Q: What does ML-r²SCAN+rVV10 give for La3MoSe6 in Pnnm?
A: The μ_0M is 0.004 T.